| compound | space group | functional | formation energy [eV per atom] |
|---|---|---|---|
| Sc6Ti4Sn5Ir5 | #36 | ML-r²SCAN | -0.87 |